Estimates from a network trained on simulations for possibly hypothetical materials (not first-principles results):

| Formula | Symmetry | System | Functional | Result |
|---|---|---|---|---|
| Mg2Zr7O16 | R-3 | (11-23) surface, from the bulk band edges | ML-r2SCAN | IP 7.08 eV |
| HfTi2N | Cmmm | (100) slab | ML-RPBE | Ead of H using RPBE -1.01 eV |